Machine-learning estimates, not calculations

α-Al2O3 [R-3c], Na_Al-Nb_Al pair by ML-HSE06 => association energy for Na_Al(-1) + Nb_Al(+2) → Na_Al–Nb_Al(+1) 1.38 eV
HfZrO4 [Pc], Sr_Hf-F_i pair, an ordered alloy by ML-estimated HSE06 (remark: shallow levels aren't counted) => E(0/-1) − E_VBM 0.95 eV
wurtzite AlN, nearest-neighbor pair of a tellurium atom occupying a nitrogen site and a manganese atom occupying an aluminum site by ML-estimated HSE06 (remark: shallow levels aren't counted) => transition level above valence band (0/-1) 5.23 eV
molybdenite (MoS2) [P63/mmc], Zr on Mo's site next to a vacancy of S by surrogate HSE06 => binding energy of the neutral pair 0.52 eV
monoclinic HfO2, zirconium in place of one hafnium atom beside a sodium atom occupying a hafnium site by estimated HSE06 (remark: shallow levels aren't counted) => 0/-1 level, VBM-referenced 0.85 eV
diamond cubic silicon, complex of a N interstitial and a vanadium interstitial by ML-HSE (remark: shallow levels aren't counted) => (+/0) level relative to the valence band maximum 0.7 eV
β-Ga2O3, I occupying one O site next to the Si-on-Ga substitution by estimated HSE06 (remark: shallow levels aren't counted) => +4/+3 ionization level above the VBM 0.25 eV
cubic diamond (C), complex of oxygen substituting for carbon and an antimony atom occupying a carbon site by ML-predicted HSE06 (remark: shallow levels aren't counted) => transition level above valence band (0/-1) 3.58 eV
rhombohedral LaAlO3, complex of one Be atom in place of a host La atom and Mo on the La sublattice at nearest-neighbour separation by estimated HSE06 => reaction energy gain for Be_La(-1) + Mo_La(+3) → Be_La–Mo_La(+2) 1 eV
NiSi2, Ba on the Si site paired with a Si vacancy, fluorite-type by surrogate r2SCAN => kinetic barrier to long-range diffusion 2.08 eV
3C-SiC, Hf atom at an interstitial site [0] by ML-HSE06 => energy barrier for diffusion (excluding formation) 1.63 eV
Cu2O [Pn-3m], interstitial Co beside substitutional Nb on the Cu sublattice by surrogate HSE06 (remark: shallow levels aren't counted) => CBM-referenced depth of ε(+1/0) 0.36 eV
zinc-blende ZnS, nearest-neighbor pair of Mn in place of one Zn atom and Cl on the S site by ML-estimated HSE06 (remark: shallow levels aren't counted) => +2/+1 level, VBM-referenced 0.02 eV
rock-salt MgO, interstitial H next to interstitial Ni by ML-estimated HSE06 (remark: shallow levels aren't counted) => transition level below conduction band (+2/+1) 3.41 eV
monoclinic ZrO2, Mg on Zr's site next to Na on Zr's site by ML-predicted HSE06 => complex binding energy, Mg_Zr(+1) + Na_Zr(-1) → Mg_Zr–Na_Zr(0) 1.22 eV
wurtzite GaN [P63mc], Al_Ga-Cu_Ga complex by ML-predicted HSE06 => defect-pair binding energy for Al_Ga(0) + Cu_Ga(-2) → Al_Ga–Cu_Ga(-2) 0.02 eV